Learned estimates of DFT results for materials that may not exist (not calculations):

When amorphous Si69Ca25B6 oxide is calculated with ML-r2SCAN+rVV10 (remark: a learned potential made the glass), the Young's modulus is 63 GPa.

When gallium indium zinc oxide glass (Ga0.61In0.21Zn0.18O1.41) is calculated with ML-r2SCAN+rVV10 (remark: a learned potential made the glass), the Young's modulus is 109 GPa.

We ran ML-r2SCAN+rVV10 on amorphous Al40N55H5 at 2.569 g/cm³ (remark: a learned potential made the glass) and found that its Young's modulus is 265 GPa.

When amorphous N65Zr35 oxide is calculated with ML-r2SCAN+rVV10 (remark: a learned potential made the glass), the Young's modulus is 56 GPa.